# Predictions of a model fitted to DFT for real and hypothetical materials

compound, space group, method, remark, result
Zr₅Ge₃/BeTe (001) stack, -, ML-r2SCAN with HSE06 band edges, this method failed a lab check, electron barrier 1.63 eV
Ca₅Mn₂Cr₅Te₁₂Se₅, P4mm, ML-DFT (r2SCAN), -, bulk modulus 44.3 GPa